1. mercury in cobalt at 800 K: ML-DFT (r2SCAN) intergranular segregation free energy -0.70 eV
2. zinc in palladium at 600 K: ML-DFT (r2SCAN) intergranular segregation free energy -0.11 eV
3. Zr in Ta at 600 K: ML-DFT (r2SCAN) intergranular segregation free energy -0.53 eV
4. lanthanum in molybdenum at 650 K: ML-DFT (r2SCAN) intergranular segregation free energy -2.15 eV